Surrogate-model predictions

| formula | functional | remark | W_sep [J/m^2] |
|---|---|---|---|
| Ni3Sn4(001) (C2/m) on ScSe(100) (Fm-3m) | ML-estimated r2SCAN+rVV10 | - | 1.31 |
| PtSe2(0001) (P-3m1) on Bi2O2Se(101) (I4/mmm) | ML-estimated r2SCAN+rVV10 | this method failed a lab check: work of separation | 0.35 |
| ThRh3(110) (Pm-3m) on Ta2Ni(110) (I4/mcm) | ML-estimated r2SCAN+rVV10 | - | 5.82 |
| Fm-3m Pd(110) on Fm-3m Ba2MgWO6(100) | ML-estimated r2SCAN+rVV10 | this method failed a lab check: work of separation | 1.61 |
| Pd3S(110) (Cmcm) on LuIr2(111) (Fd-3m) | ML-estimated r2SCAN+rVV10 | - | 3.81 |
| SrZrO3(010) (Pnma) on Ga2O3(100) (C2/m) | ML-estimated r2SCAN+rVV10 | - | 1.95 |
| Li3P(0001) (P6_3/mmc) on GeO2(100) (P4_2/mnm) | ML-estimated r2SCAN+rVV10 | - | 0.75 |
| ErMg(100) (Pm-3m) on RbF(100) (Fm-3m) | ML-estimated r2SCAN+rVV10 | this method failed a lab check: work of separation | 0.53 |
| Pm-3m Ti3InN(100) on P21/m HfTe3(001) | ML-estimated r2SCAN+rVV10 | - | 1.85 |
| PrB6(111) (Pm-3m) on BaNb4O6(001) (P4/mmm) | ML-estimated r2SCAN+rVV10 | - | 1.15 |
| CaH2(001) (Pnma) on CaMg2N2(0001) (P-3m1) | ML-estimated r2SCAN+rVV10 | - | 1.29 |
| film of Ir(001) on ScN(001) (rock salt structure) | ML-estimated r2SCAN+rVV10 | this method failed its lab check | 2.25 |
| Ti2AlC(0001) (P6_3/mmc) on CaWO4(101) (I4_1/a) | ML-estimated r2SCAN+rVV10 | this method failed a lab check: work of separation | 1.77 |
| In(001) (I4/mmm) on Cu3TaTe4(100) (P-43m) | ML-estimated r2SCAN+rVV10 | this method failed a lab check: work of separation | 0.68 |
| BaAl2Te4(100) (P4/nbm) on CaCd2Sb2(10-11) (P-3m1) | ML-estimated r2SCAN+rVV10 | - | 0.3 |
| Al(100) (Fm-3m) on LaZn(111) (Pm-3m) | ML-estimated r2SCAN+rVV10 | - | 2.19 |
| film of Ru(0001) on Mo2C(101) (ζ-Fe2N structure) | ML-estimated r2SCAN+rVV10 | this method has passed no lab check, and failed one on pairs that react | 4.56 |
| LaMg3(111) (Fm-3m) on CaCrO4(110) (I4_1/amd) | ML-estimated r2SCAN+rVV10 | this method failed a lab check: work of separation | 1.87 |
| I41/amd GdVO4(110) on R-3 Ba2BiSbO6(10-11) | ML-estimated r2SCAN+rVV10 | - | 0.94 |
| Hf3AlN(001) (Cmcm) on YNi2(111) (Fd-3m) | ML-estimated r2SCAN+rVV10 | - | 3.09 |
| Pm-3m HfRu(110) on Pnma CaSc2O4(001) | ML-estimated r2SCAN+rVV10 | this method failed a lab check: work of separation | 2.22 |
| AuSn(10-10) (P6_3/mmc) on AgGaSe2(110) (I-42d) | ML-estimated r2SCAN+rVV10 | this method failed a lab check: work of separation | 0.89 |
| R-3m PtCoO2(01-12) on I-42d CuGaSe2(110) | ML-estimated r2SCAN+rVV10 | this method failed a lab check: work of separation | 0.78 |
| MnGa(001) (P4/mmm) on Th(100) (Fm-3m) | ML-estimated r2SCAN+rVV10 | - | 2.93 |